# A fitted model's guesses for possibly hypothetical materials (not simulated directly)

At the ML-r2SCAN level, the (001) surface of Nb3Ni [P4/nmm] shows a vacuum work function of 4.60 eV.
At the ML-r2SCAN level, the (001) surface of Ag13Al5 [Pm] shows an O adsorption energy (r2SCAN) of -0.45 eV.
At the ML-HSE06 level, Mn on Al's site in AlF3 [R-3c] (remark: further charges may be stable) shows a (0/−) charge transition level above the VBM of 5.31 eV.
According to ML-r²SCAN+rVV10, the tetragonal Ba2ZrO4 (001)/orthorhombic La4O4Se3 (100) interface (remark: this method failed a lab check) has an ideal work of separation (W_sep) of 0.73 J m-2.
At the ML-r²SCAN+rVV10 level, LiV3S4 [P-43m] shows a ΔH_f of -1.08 eV per atom.
At the ML-r2SCAN level, Ti7Al4ZnGe10 [P-6] shows an electron-phonon resistivity at 300 K of 37.5 μΩ cm.
At the ML-r²SCAN+rVV10 level, In2SNF [Ibca] shows a shear modulus μ of 37.9 GPa.
At the ML-r²SCAN+rVV10 level, the NbSi2 (11−21)/Ba (110) interface (remark: this method failed a lab check) shows a separation work of 1.77 J m-2.
According to ML-r2SCAN, the (21-30) surface of La3Mg3Ni2Al [P-62m] has a surface formation energy of 0.97 J m-2.
At the ML model of a dielectric-dependent hybrid + spin-orbit coupling level, β-Al0.75Ga1.25O3/β-AlIn0.5Ga0.5O3 on β-Al0.25In0.25Ga1.5O3(010) (remark: this method failed a lab check) shows a conduction band offset E_c(β-AlIn0.5Ga0.5O3) − E_c(β-Al0.75Ga1.25O3) of -0.66 eV.
According to ML-r²SCAN+rVV10, a (111)-oriented surface of ScAuSi [Fm-3m] has a surface formation energy of 1.51 J m-2.
According to ML-r²SCAN+rVV10, amorphous Sb11Ge20Te69 (remark: a learned potential made the glass) has a density of 5.59 g/cm^3.
At the ML-HSE06 level, Cs2GeW3O12 [C2] shows a predicted band gap E_g of 4.19 eV.
According to ML-r²SCAN and r²SCAN+rVV10, SbAsO3 [Cc] has an ε(0) of 8.7.
At the ML-HSE06 level, a (02-21)-oriented surface of TlSnAsF6 [P3] (from the bulk band edges) shows an ionisation energy of 6.82 eV.
According to ML-r²SCAN+rVV10, a (0001)-oriented surface of LaBiBr6 [P-6] has an ionisation energy of 7.43 eV.